Rough figures, taken from calculations and perturbed at random

With approximate HSE06, we obtain for substitutional Si on the As sublattice paired with a V_Ga vacancy in zinc-blende GaAs (remark: Si_As–v_Ga(0) can rearrange into a lower defect; Si_As–v_Ga can rearrange into a lower defect; v_Ga can rearrange into a lower defect) a neutral complex dissociation energy of 0.68 eV.
With approximate HSE06, we obtain for the Pt_Si-Sb_Si pair in c-Si a binding energy of the complex formed via Pt_Si(-1) + Sb_Si(+1) + e⁻ → Pt_Si–Sb_Si(-1) of 0.52 eV.
Calculations on C on the S site paired with a V_S vacancy in bulk 2H-WS2 with approximate HSE06 yield a binding energy associated with C_S(0) + v_S(0) → C_S–v_S(0) of 1.52 eV.
With approximate HSE06, we obtain for a nearest-neighbor pair of N substituting for O and C in place of one O atom in α-Al2O3 a binding energy (positive if they attract) (C_O(0) + N_O(-1) → C_O–N_O(-1)) of 0.77 eV.
With approximate HSE06, we obtain for the Li interstitial immediately neighbouring Sc substituting for Ga in wurtzite GaN (P63mc) a binding energy of the +1 complex of 0.19 eV.
Calculations on the Ga_Zr substitutional defect with Si substituting for Zr as its nearest neighbour in monoclinic ZrO2 (P21/c) with approximate HSE06 yield a complex binding energy with E_F at mid-gap of 0.41 eV.
With approximate HSE06, we obtain for the nearest-neighbour configuration of a vacancy left by a missing Ge atom and the O_i defect in diamond-cubic Ge a binding energy of the 0 complex of 1.8 eV.
With approximate HSE06, we obtain for a nearest-neighbor pair of zinc on the indium site and gallium replacing an indium atom in cubic In2O3 a binding energy (positive if they attract) (Ga_In(0) + Zn_In(0) → Ga_In–Zn_In(0)) of -0.19 eV.
Calculations on the Be_Ga-Li_Ga complex in β-Ga2O3 with approximate HSE06 yield a neutral complex dissociation energy of -0.15 eV.
Calculations on F substituting for O adjacent to La substituting for Zr in Hf0.5Zr0.5O2 in hafnia's polar orthorhombic form, with Hf and Zr in alternate (001) planes with approximate HSE06 (remark: the host may rearrange around La_Zr(+2)) yield a binding energy for E_F pinned at the host's own trapped hole's level of -0.05 eV.
Calculations on a nearest-neighbor pair of the oxygen vacancy and silicon substituting for yttrium in bixbyite Y2O3 with approximate HSE06 yield a neutral-state association energy of 0.58 eV.
Calculations on a missing Zn atom beside Al replacing a Zn atom in zinc-blende ZnTe with approximate HSE06 yield a fixed-charge binding energy for Al_Zn(+1) + v_Zn(-1) → Al_Zn–v_Zn(0) of 1.14 eV.